a-SiO2/a-HfO2 (oxide layer: 50% Ce + 50% Ti) / ML-r²SCAN (remark: a learned potential made the glass; this method failed a lab check; the HfO2 is largely crystalline) / change in threshold voltage: -0.388 V